# Predictions of a model fitted to DFT for real and hypothetical materials (not simulated directly)

[ML-HSE06 + SOC] In0.4375Al0.5625As0.875P0.125/InAlP (In content 18.75%) heterojunction grown on GaAs0.25P0.75(001) (remark: this method failed a lab check): conduction band offset of In0.1875Al0.8125P with respect to In0.4375Al0.5625As0.875P0.125 = -0.12 eV
[ML-HSE06 + SOC] ZnSe/In0.4375Al0.3125Ga0.25P heterojunction grown on GaAs(110) (remark: this method failed a lab check): conduction band offset of In0.4375Al0.3125Ga0.25P with respect to ZnSe = 0.19 eV
[ML-HSE06 + SOC] In0.375Ga0.625As0.8125P0.1875/Al0.5Ga0.5As0.625Sb0.375 heterojunction grown on InP(001) (remark: this method failed a lab check): conduction band offset of Al0.5Ga0.5As0.625Sb0.375 with respect to In0.375Ga0.625As0.8125P0.1875 = 0.76 eV
[ML-HSE06 + SOC] In0.375Ga0.625P0.375Sb0.625/HgCdS (Hg content 18.75%) heterojunction grown on InP(110) (remark: this method failed a lab check): conduction band offset of Hg0.1875Cd0.8125S with respect to In0.375Ga0.625P0.375Sb0.625 = -0.66 eV
[ML-HSE06 + SOC] GaAs/AlAsP (P content 93.75%) heterojunction grown on InP(001) (remark: this method failed a lab check): conduction band offset of AlAs0.0625P0.9375 with respect to GaAs = 0.02 eV
[ML-HSE06 + SOC] InAsP (P content 62.5%)/In0.25Ga0.75As0.75Sb0.25 heterojunction grown on GaAs(001) (remark: this method failed a lab check): conduction band offset of In0.25Ga0.75As0.75Sb0.25 with respect to InAs0.375P0.625 = 0.16 eV
[ML-HSE06 + SOC] ZnCdSe (Zn content 25%)/MgTe heterojunction grown on MgTe(110) (remark: this method failed a lab check): conduction band offset of MgTe with respect to Zn0.25Cd0.75Se = 1.72 eV
[ML-HSE06 + SOC] InAs/InAsP (P content 81.25%) heterojunction grown on InP(001) (remark: this method failed a lab check): conduction band offset of InAs0.1875P0.8125 with respect to InAs = 0.39 eV
[ML-HSE06 + SOC] AlGaN (Al content 81.25%)/In0.0625Al0.6875Ga0.25N heterojunction grown on GaN(0001) (remark: this method failed a lab check): conduction band offset of In0.0625Al0.6875Ga0.25N with respect to Al0.8125Ga0.1875N = -0.42 eV
[ML-HSE06 + SOC] MgSe/In0.375Ga0.625As0.6875Sb0.3125 heterojunction grown on InP(001) (remark: this method failed a lab check): conduction band offset of In0.375Ga0.625As0.6875Sb0.3125 with respect to MgSe = -0.84 eV
[ML-HSE06 + SOC] GaAsSb (Sb content 75%)/In0.6875Al0.1875Ga0.125As heterojunction grown on InP(001) (remark: this method failed a lab check): conduction band offset of In0.6875Al0.1875Ga0.125As with respect to GaAs0.25Sb0.75 = -0.52 eV
[ML-HSE06 + SOC] AlGaAs (Al content 93.75%)/In0.5Al0.4375Ga0.0625P heterojunction grown on GaAs(001) (remark: this method failed a lab check): conduction band offset of In0.5Al0.4375Ga0.0625P with respect to Al0.9375Ga0.0625As = 0.01 eV